# Surrogate-model predictions for known or invented materials

Calculations on Mn2Ni5Ir9 (P3m1) with ML-r²SCAN yield a K<sub>0</sub> of 274 GPa.
With ML-r²SCAN, we obtain for NbCuGe (P4/nmm) a plasma frequency of 2.45 eV.
Calculations on a (041) slab of BaCuLaSeS<sub>2</sub> (Pbam) (from the bulk band edges) with ML-r²SCAN yield an E<sub>vac</sub> − E<sub>VBM</sub> of 4.37 eV.
With ML-r²SCAN, we obtain for a (0001) slab of BaMn<sub>2</sub> (P6/mmm) an electron work function of 1.99 eV.
With ML-HSE06 + SOC, we obtain for InP/MgS0.875Se0.125 on Ge(110) (remark: this method failed a lab check) a hole barrier from the first layer into the second layer of 2.11 eV.
With ML-r2SCAN with HSE06 band edges, we obtain for antisite N on the S sublattice (NS) in Hf<sub>2</sub>N<sub>2</sub>S (P6<sub>3</sub>/mmc) (remark: further charges may be stable) a (−1/0) charge transition level above the VBM of 0.04 eV.
With ML-r2SCAN with hybrid band edges, we obtain for the a-Ti<sub>0.9</sub>Nb<sub>0.1</sub>O<sub>2.05</sub>/monolayer WS<sub>2</sub> interface (remark: a learned potential made the glass; this method failed a lab check) an electron barrier from the semiconductor into the insulator of -0.02 eV.
With ML-r2SCAN+rVV10 with HSE06 band edges, we obtain for As substituting for S (AsS) in ordered GeSe<sub>0.875</sub>S<sub>0.125</sub> (P-1) (remark: further charges may be stable) a (−1/0) charge transition level above the VBM of 0.14 eV.
With an ML model of the study of a defect (r2SCAN+rVV10, against HSE06's band edges), we obtain for C substituting for N (CN) in Mg<sub>2</sub>GeSiN<sub>4</sub> (Pmn2<sub>1</sub>) (remark: further charges may be stable) a defect formation energy (DFE) with E<sub>F</sub> at the center of the band gap, under defect-favoring growth conditions of 2.40 eV.
Calculations on Mn<sub>5</sub>SbO<sub>4</sub> (Pmma) with ML-r²SCAN yield a formation energy of -1.47 eV atom⁻¹.
With ML-r²SCAN, we obtain for TaRuCo6 (Fm-3m) a K<sub>0</sub> of 216 GPa.
Calculations on melt-quenched amorphous (B<sub>2</sub>O<sub>3</sub>)<sub>0.403</sub>(Al<sub>2</sub>O<sub>3</sub>)<sub>0.21</sub>(SiO<sub>2</sub>)<sub>0.306</sub>(GeO<sub>2</sub>)<sub>0.081</sub> with ML-r2SCAN+rVV10 (remark: a learned potential made the glass) yield a Young's modulus of 49.8 GPa.
With ML-r2SCAN with HSE06 band edges, we obtain for ZrGe2 on AlGaN2(0001) (remark: this method failed a lab check) an electron injection barrier of 1.49 eV.
With ML-HSE06 + SOC, we obtain for the In<sub>0.125</sub>Ga<sub>0.875</sub>As<sub>0.3125</sub>Sb<sub>0.6875</sub>/In<sub>x</sub>Al<sub>1−x</sub>As (x = 0.5625) heterojunction (substrate: InP(001)) (remark: this method failed a lab check) an electron barrier from the first layer into the second layer of -0.10 eV.
With ML-r2SCAN+rVV10, we obtain for a dilute Se impurity in Sb (R-3m) a solution enthalpy referenced to the pure solute element of -0.07 eV.
With ML-r²SCAN, we obtain for NaTaO<sub>3</sub> (Fd-3m) an ε(0) of 83.